Estimates, from a fitted model

props['CaTi0.52Si1.48O5']['ML-estimated bulk modulus'] = '120 GPa'

props['TiTe1.94S0.06']['ML-estimated bulk modulus'] = '29 GPa'

props['Nd3TlC']['ML-estimated bulk modulus'] = '75 GPa'

props['Ti3Si0.26Ge0.74C2']['ML-estimated bulk modulus'] = '170 GPa'